ML-DFT-r2SCAN predicts that Bi(CO3)F in P-62m has a total (electronic + ionic) dielectric constant of 38.0.
ML-r2SCAN+U+rVV10 gives CaMgSi2PtO9 in Pmm2 a B_0 of 93 GPa.
ML-DFT-HSE06 gives hafnium pyrovanadate in R-3 a predicted bandgap of 4.21 eV.
ML-DFT-r2SCAN predicts that Al in W at 450 K has a ΔG_seg at grain boundaries of -0.58 eV.
an ML model of an optimally tuned hybrid with spin-orbit coupling gives CuNbS3 (copper niobium sulfide) in Pnma a predicted bandgap of 0.94 eV.
ML-DFT-r2SCAN predicts that Ge in the W matrix (T = 700 K) has a ΔG_seg at grain boundaries of -1.50 eV.
ML-r2SCAN+rVV10 gives a bilayer of Nb2AsS2 (remark: this method failed a lab check) an ideal work of separation of 0.393 J/m².
ML-r2SCAN+rVV10 predicts that the (001) face of AgSr2TlSe4 (silver strontium thallium selenide) in I-42m has an E_surf of 0.52 J/m².
ML-r2SCAN+rVV10 gives Ag at infinite dilution in antimony in R-3m a solution energy relative to the elemental solute of 0.87 eV.
ML-DFT-r2SCAN predicts that Cu at infinite dilution in fcc platinum has a solution energy relative to the elemental solute of -0.45 eV.
ML-DFT-r2SCAN predicts that La7ScZn4Sn4Au16 in P-3m1 has a room-temperature resistivity of 78 μΩ cm.
ML-DFT-HSE06 predicts that Co on Ag's site in Ag3NbS4 in P-43m (remark: further charges may be stable) has a (+/0) defect level above the top of the valence band of 0.45 eV.
ML-DFT-r2SCAN predicts that the (1-11) face of SrRuF6 (strontium ruthenium fluoride) in P-1 (from the bulk band edges) has an ionization potential of 6.97 eV.
ML-HSE06+SOC predicts that the Ga0.4375In0.5625As/In0.25Al0.1875Ga0.5625As0.6875Sb0.3125 heterojunction grown on In0.5Al0.5As(001) (remark: this method failed a lab check) has a conduction-band offset (In0.25Al0.1875Ga0.5625As0.6875Sb0.3125 minus In0.5625Ga0.4375As) of 0.44 eV.
ML-DFT-r2SCAN predicts that BaZr(InO3)2 in R-3 (remark: without LO-TO splitting) has a highest-frequency Γ mode without LO–TO splitting of 623 1/cm.
ML-r2SCAN with hybrid band edges predicts that a film of a-Sc0.8Zr0.2O1.6 on ML WS2 (remark: a learned potential made the glass; this method failed a lab check) has a conduction-band offset (Sc0.8Zr0.2O1.6 minus WS2) of 2.21 eV.
ML-DFT-r2SCAN gives the (-111) face of Cs8Ni2Bi2Te3Se8 in P-1 an ionization potential of 3.45 eV.
ML-r2SCAN, quasi-harmonic to first order predicts that the Zr-Cu compound Zr2Cu in P4/mcc has a mean linear thermal expansion coefficient at 300 K from r2SCAN of 9.1 10⁻⁶/K.
ML-RPBE predicts that the (12-2) face of Be-Fe-Co compound Be3Fe9Co in P1 has an E_ads(N) from RPBE of -1.10 eV.
ML-DFT-r2SCAN gives a-Ga11.9Sn11.5In11.2Zn3.8O61.5 (remark: a learned potential made the glass) an ε_s of 14.3.
ML-HSE06+SOC gives In0.4375Ga0.5625P/Al0.5625Ga0.4375As on Ge(110) (remark: this method failed a lab check) a valence-band offset (In0.4375Ga0.5625P minus Al0.5625Ga0.4375As) of -0.16 eV.
ML-r2SCAN+rVV10 gives a-Zr11.6Ti7.7Ta7.1Hf5.8O67.8 (remark: a learned potential made the glass) a Young's modulus of elasticity of 124 GPa.
ML-DD-r2SCANH with spin-orbit coupling predicts that Rb2ZnTePS6 in P2_1/c has a predicted bandgap of 3.40 eV.
ML-DFT-r2SCAN predicts that FeNbB metallic glass (atomic ratio Fe:Nb:B = 59:20:21) (remark: a learned potential made the glass) has a density of 7.63 g/cc.